Rough figures, taken from calculations and perturbed at random

{"compound": "Si-I", "system": "Si vacancy next to an extra, interstitial F atom", "method": "approximate HSE06", "0/-1 charge-state transition energy above the VBM [eV]": 1.07}
{"compound": "Ge", "system": "diffusion of interstitial vanadium, 1+ charge state, unpaired electrons: 4", "method": "approximate HSE06", "E_m (3D) [eV]": 0.68}
{"compound": "wurtzite GaN", "system": "substitutional S on the N sublattice next to Zn in place of one Ga atom", "method": "approximate HSE06", "pair binding energy (S_N(+1) + Zn_Ga(-1) → S_N–Zn_Ga(0)) [eV]": 0.77}
{"compound": "polar orthorhombic HfO2", "system": "F_O-Zr_Hf complex", "method": "approximate HSE06", "remark": "some electrons of F_O–Zr_Hf(-3) may be the host's own", "association energy for F_O(-1) + Zr_Hf(-1) + e⁻ → F_O–Zr_Hf(-3) [eV]": 1.53}